Estimates, from a fitted model

# ML-estimated atomic volume Ω [Å³]; ML-estimated polycrystalline shear modulus [GPa]; ML-estimated thermal conductivity [W/(m K)]
Cl<sub>4</sub>GeH<sub>4</sub>O<sub>2</sub> 17.3 6.2 1.20
OsZn<sub>3</sub>LiO<sub>6</sub> 10.7 49.1 2.81
Fe4Cl2O3 14.6 27.7 4.19
Bi<sub>2</sub>MgH<sub>12</sub> (P-1, no. 2) 13.0 9.8 1.77
NH4HBr2 13.9 7.1 1.23
Y<sub>2</sub>TaCr<sub>0.2</sub>Ga<sub>0.8</sub>O<sub>7</sub> 12.0 88 1.67